Machine-learning estimates, not calculations

indium phosphide (100)/chromium sulfide bromide (001) interface by estimated r2SCAN+rVV10 → W_sep 0.21 J m⁻²
trinickel phosphide (110)/trinickel diselenide (10-11) interface by estimated r2SCAN+rVV10 → W_sep 1.69 J m⁻²
ditungsten boride (101)/monoclinic molybdenum dioxide (10-1) interface by estimated r2SCAN+rVV10 → W_sep 3.09 J m⁻²
F-43m GaN(111)A on Pnma SrZnO2(100) by estimated r2SCAN+rVV10 → W_sep 1.72 J m⁻²
Bi3Se4(0001)/silver(110) interface by estimated r2SCAN+rVV10 → W_sep 0.78 J m⁻²
ThNi2(10-10)/PdCu3(100) interface by estimated r2SCAN+rVV10 → W_sep 3.44 J m⁻²
Hf3Te2(001)/niobium(100) interface by estimated r2SCAN+rVV10 → W_sep 1.62 J m⁻²
BaAg2(112)/FeAl3Si2(110) interface by estimated r2SCAN+rVV10 → W_sep 1.73 J m⁻²
P-3m1 Co2AlSi2(0001) on Im-3m Li(100) by estimated r2SCAN+rVV10 → W_sep 2.58 J m⁻²
Rb2CaH4(001)/Sr2ZnN2(001) interface by estimated r2SCAN+rVV10 → W_sep 0.25 J m⁻²
P-3m1 MgCl2(0001) on P63/mmc YCuO2(11-20) by estimated r2SCAN+rVV10 → W_sep 0.35 J m⁻²
pentavanadium trisilicide (110)/technetium(0001) interface by estimated r2SCAN+rVV10 → W_sep 5.31 J m⁻²
Ti2AlN(0001)/hafnium diboride (10-11) interface by estimated r2SCAN+rVV10 → W_sep 4.38 J m⁻²
PmPo(100)/indium antimonide (110) interface by estimated r2SCAN+rVV10 (remark: this method failed a lab check: work of separation) → W_sep 0.91 J m⁻²
Sr3P4(100)/lutetium pyrosilicate (110) interface by estimated r2SCAN+rVV10 → W_sep 0.87 J m⁻²
TmIn3(110)/tetraindium tritelluride (010) interface by estimated r2SCAN+rVV10 (remark: this method failed a lab check: work of separation) → W_sep 0.88 J m⁻²
Fm-3m YB12(110) on F-43m CdSe(110) by estimated r2SCAN+rVV10 (remark: this method failed a lab check: work of separation) → W_sep 1.29 J m⁻²
bismuth ruthenate (111)/Bi2Te2Se(0001) interface by estimated r2SCAN+rVV10 (remark: this method failed a lab check: work of separation) → W_sep 0.54 J m⁻²
trinickel silicide (100)/NiSi3P4(100) interface by estimated r2SCAN+rVV10 (remark: this method failed a lab check: work of separation) → W_sep 3.83 J m⁻²
I4/mcm CuAl2(110) on Fm-3m Al(110) by estimated r2SCAN+rVV10 → W_sep 1.88 J m⁻²
Pm-3m TmTl(110) on I4/m Nb5Te4(110) by estimated r2SCAN+rVV10 → W_sep 1.27 J m⁻²
NdCd(111)/SrPd5(11-21) interface by estimated r2SCAN+rVV10 → W_sep 3.31 J m⁻²
strontium hydride chloride (001)/KSnAs(10-10) interface by estimated r2SCAN+rVV10 → W_sep 0.27 J m⁻²
I4/mcm Zr2Ni(101) on P63/mmc VP(10-10) by estimated r2SCAN+rVV10 → W_sep 3.9 J m⁻²